- Zn2PO5 in Cm, monoclinic: ML-r2SCAN+rVV10 elastic stiffness constant C12 55 GPa
- CaAuZnGa2 in I4mm, tetragonal: ML-r2SCAN elastic stiffness constant C12 40 GPa